## CaAl7Ge2As6P in No. 74
ML-r²SCAN+rVV10 results
hole mass: 0.6 m_e

## Ge22H24O2 in No. 2
ML-r²SCAN+rVV10 results
hole mass: 1.1 m_e

## W4IBrO11 in No. 216
ML-DFT (r2SCAN) results
hole mass: 4 m_e

## Bi2Cd(TeO3)4 in No. 14
ML-DFT (r2SCAN) results
hole mass: 5 m_e

## Na2MgTiSn2N4 in No. 8
ML-DFT (r2SCAN) results
hole mass: 0.8 m_e

## Sr2CrCl4F4 in No. 26
ML-r²SCAN+U results
hole mass: 5 m_e

## orthorhombic SrCuO2
ML-r²SCAN+U results
hole mass: 1.6 m_e

## LiTl2In3F12 in No. 14
ML-DFT (r2SCAN) results
hole mass: 9 m_e

## SrY4ZnS8 in No. 36
ML-r²SCAN+rVV10 results
hole mass: 1.2 m_e

## ZnTeF8 in No. 57
ML-r²SCAN+U+rVV10 results
hole mass: 5 m_e

## C16H2Br2F10Sb4 in No. 2
ML-r²SCAN+rVV10 results
hole mass: 2.3 m_e

## SrAsBrO6 in No. 9
ML-DFT (r2SCAN) results
hole mass: 8 m_e

## BaLa2O6 in No. 162
ML-r²SCAN, without spin-orbit coupling, averaged at 300 K, over all directions results
mean hole mass: 3 mₑ

## C2H7ClN4S in No. 14
ML-r²SCAN+rVV10 results
hole mass: 7 m_e

## Mg2MnMoO6 in No. 4
ML-r²SCAN+U results
hole mass: 6 m_e

## K2UCl6 in No. 2
ML-r²SCAN+U+rVV10 results
hole mass: 20 m_e

## C18H12N2O4 in P-1
ML-r²SCAN+rVV10 results
hole mass: 6 m_e

## Sr2BaSn6P6 in No. 148, carriers: holes
ML-HSE06 with spin-orbit coupling where it matters, averaged at 300 K, over all directions results
mean hole mass in HSE06: 0.3 mₑ

## Ga2Se5 in No. 9
ML-DFT (r2SCAN) results
hole mass: 1.4 m_e

## Ba2SrGa2P4 in No. 12
ML-r²SCAN+rVV10 results
hole mass: 0.7 m_e

## LiGeS2 in No. 2
ML-r²SCAN+rVV10 results
hole mass: 1.2 m_e

## CaAl6O10 in No. 137
ML-DFT (r2SCAN) results
hole mass: 4 m_e

## AsTeO in P63mc
ML-r²SCAN+rVV10 results
hole mass: 0.6 m_e

## half-Heusler ZrPtPb
ML-DFT (r2SCAN) results
hole mass: 0.7 m_e